Surrogate-model predictions for real and hypothetical materials

Calculations on a phosphorus-for-sulfur substitution in PdS (P42/m, No. 84) with ML-r2SCAN with HSE06 band edges (remark: further charges may be stable) yield a transition level above valence band (+1/0) of 0.59 eV. With ML-r2SCAN+rVV10, we obtain for BL LiAlP2S6 (remark: this method failed a lab check) a work of separation of 0.230 J/m². With ML-HSE06 + spin-orbit coupling, we obtain for In0.0625Al0.625Ga0.3125N/In0.125Ga0.875N on Al0.1875Ga0.8125N(0001) (remark: this method failed a lab check) a hole barrier from the first layer into the second of -0.54 eV. With ML-r²SCAN, we obtain for a (11-20)-oriented surface of YAu8Sc7S16 (R-3m, No. 166) an ionization energy of 5.74 eV. With ML-r2SCAN on a learned potential's paths, we obtain for O migration by the vacancy mechanism in Ba2HfO4 (I4/mmm) (charge: -2, path: the easiest) a migration barrier of 0.62 eV. With ML-r²SCAN, we obtain for (Ta,W)Ox-inserted amorphous SiO2/HfO2 (inserted cations: 75% Ta, 25% W) (remark: a learned potential made the glass; this method failed a lab check; the HfO2 is largely crystalline) a threshold shift of -0.226 V. Calculations on ZnC4O4·4H2O (C2/c, No. 15) with ML-r2SCAN+U+rVV10 yield a hole mass of 5.6 m_e. Calculations on the junction between GaSb and In0.0625Ga0.9375As0.6875Sb0.3125 grown on GaSb(110) with ML-HSE06 + spin-orbit coupling (remark: this method failed a lab check) yield an electron barrier from the first layer into the second of -0.82 eV.